Machine-learning estimates, not calculations

ferroelectric orthorhombic hafnia, ($\mathrm{Nb_{Hf}}$–$\mathrm{W_{Hf}}$) defect complex by ML-HSE (remark: shallow levels aren't counted) => transition level above valence band (+3/+2) 2.94 eV